Surrogate-model predictions

estimated HSE06 run on polar orthorhombic HfO2, In at a Hf site paired with O in place of one Hf atom (remark: shallow levels aren't counted) finished: ε(-2/-3) − E_V = 3.43 eV
estimated HSE06 run on silicon, nearest-neighbor pair of substitutional rhenium on the silicon sublattice and aluminum substituting for silicon (remark: shallow levels aren't counted) finished: thermodynamic charge transition level (+2/+1) from the valence band = 0.63 eV
ML-predicted HSE06 run on tetragonal SrTiO3 (I4/mcm), substitutional Mg on the Sr sublattice beside Be substituting for Ti finished: binding energy of the complex formed via Be_Ti(-2) + Mg_Sr(0) → Be_Ti–Mg_Sr(-2) = -0.01 eV
ML-HSE06 run on bulk hexagonal BN, silicon atom occupying a nitrogen site paired with an iron atom at an interstitial site finished: binding energy of the complex formed via Si_N(-1) + Fe_i(+1) → Si_N–Fe_i(0) = 2.46 eV
ML-estimated HSE06 run on C (Fd-3m), N_C-O_C complex finished: charge-conserving binding energy for N_C(+1) + O_C(0) → N_C–O_C(+1) = 2.51 eV
surrogate HSE06 run on rutile GeO2 (P42/mnm), Si_Ge substitutional defect next to interstitial Cl finished: binding energy, neutral complex from neutral partners = 0.31 eV
surrogate HSE06 run on anatase (TiO2), Br on O's site next to Se on O's site finished: Fermi-level-dependent binding energy at the conduction band's bottom = 0.07 eV
ML-predicted HSE06 run on hafnon (HfSiO4), Sn_Si substitutional defect next to an empty Hf lattice site (remark: shallow levels aren't counted) finished: +2/+1 level, VBM-referenced = 0.49 eV
surrogate HSE06 run on hexagonal La2O3, interstitial O in the first coordination shell of substitutional Zn on the La site (remark: shallow levels aren't counted) finished: E_C − ε(0/-1) = 4.16 eV
surrogate HSE06 run on zinc-blende GaAs, P_Ga-V_As pair (remark: shallow levels aren't counted) finished: distance of the +2/+1 level below the conduction band = 1.2 eV
surrogate HSE06 run on monoclinic ZrO2 (P21/c), Cd on Zr's site next to interstitial Co finished: binding energy (positive if they attract) (between neutral defects) = 5.77 eV
surrogate HSE06 run on α-quartz SiO2, nearest-neighbor pair of Zn at a Si site and a S_O substitution (remark: shallow levels aren't counted) finished: +2/+1 level relative to the VBM = 1.7 eV
ML-predicted HSE06 run on beta-Si3N4, nearest-neighbor pair of Ti substituting for Si and Ca at a Si site (remark: shallow levels aren't counted) finished: transition level above valence band (0/-1) = 1.45 eV
ML-r2SCAN run on 4H-SiC, As_C–V_C pair carrying total charge -1 finished: rate-limiting migration barrier = 3.94 eV
ML-HSE06 run on β-Ga2O3, interstitial C next to interstitial Cu finished: binding energy for E_F pinned at the host's own trapped hole's level = -1.12 eV
surrogate HSE06 run on θ-Al2O3 (C2/m), Hf occupying one Al site immediately neighbouring a single S atom replacing O finished: binding energy associated with Hf_Al(0) + S_O(0) → Hf_Al–S_O(0) = 0.32 eV